Estimates, from a fitted model

Columns: ML-estimated C_44 [gigapascals]; ML-estimated compression modulus [gigapascals]
NbYV, 22, 90
PbMg₀.₆₈Nb₀.₃₂O₃, 63, 112
ordered In₀.₂₅Ga₀.₇₅Sb, 39, 53
Cd₀.₄Mg₀.₆Te, 13, 38.5
HfNiSb, 71, 131
Ta0.8W0.2, 90, 215
ErZn2 [P6/mmm], 44, 72
B₀.₉₂S₀.₀₈, 190, 173
F₃TlZn, 35, 76
Ba₃O₉Sm₄, 42, 103
Ca2.99Mg0.01Fe1.9Al0.1Si3O12, 80, 156
GePb, 28, 48.1
Nb₁.₅₉Cr₁.₄₁, 45, 200
Zr₀.₃Dy₀.₇C₀.₉₄, 80, 146
LaNi, 20, 53
LuS₃, 24, 53